ML estimates for possibly hypothetical materials.

We ran ML-r2SCAN on SrInTaO5 (C2/c) (remark: without LO-TO splitting) and found that its highest phonon wavenumber at q = 0 (without LO–TO splitting) is 849 cm-1.
When a β-(AlxGa1−x)2O3 (x = 0.125)/β-Ga2O3 heterostructure (substrate: β-LuIn0.5Ga0.5O3(001)) is calculated with an ML model of a dielectric-dependent hybrid with spin–orbit coupling (remark: this method failed a lab check), the conduction band discontinuity ΔE_c (positive if higher in the second layer) is -0.20 eV.
When the Ca2PtGa7(110) surface (P-4m2) is calculated with ML-r2SCAN, the work function Φ is 3.89 eV.
We ran an ML model of a dielectric-dependent hybrid with spin–orbit coupling on a BaSnxTi1−xO3 (x = 0.5)/KTaxNb1−xO3 (x = 0.25) heterostructure (substrate: PbZr0.75Sn0.25O3(001)) (remark: this method failed a lab check) and found that its valence band discontinuity ΔE_v (positive if higher in the first layer) is -0.32 eV.